Surrogate-model predictions

We ran surrogate r²SCAN+rVV10 on P63/mmc TiSe(10-10) on R-3m ScAlCO(01-12) (remark: this method failed a lab check: work of separation) and found that its work per unit area to separate the interface into two free surfaces is 0.45 J/m^2.

We ran surrogate r²SCAN+rVV10 on tetragonal WSi2(001) covered by cubic VN(100) and found that its work per unit area to separate the interface into two free surfaces is 1.97 J/m^2.